compound, theory, remark, result
"LaInO3/BaxPb1−xSnO3 (x = 0.5), pseudomorphic on YInO3(001)", an ML model of a dielectric-dependent hybrid+SOC, this method failed a lab check, band offset CBM(Ba0.5Pb0.5SnO3) − CBM(LaInO3) -1.9 eV
"SrSnxTi1−xO3 (x = 0.75)/Ca0.5Pb0.5Zr0.5Hf0.5O3, pseudomorphic on YInO3(001)", an ML model of a dielectric-dependent hybrid+SOC, this method failed a lab check, band offset CBM(Ca0.5Pb0.5Zr0.5Hf0.5O3) − CBM(SrSn0.75Ti0.25O3) 0.7 eV
"LaxBi1−xYO3 (x = 0.5)/SrSnO3, pseudomorphic on SrZr0.5Ti0.5O3(001)", an ML model of a dielectric-dependent hybrid+SOC, this method failed a lab check, band offset CBM(SrSnO3) − CBM(La0.5Bi0.5YO3) -1.3 eV
PbSnO3/Ca0.5Pb0.5HfO3 on LSAT(001), an ML model of a dielectric-dependent hybrid+SOC, this method failed a lab check, band offset CBM(Ca0.5Pb0.5HfO3) − CBM(PbSnO3) 1.7 eV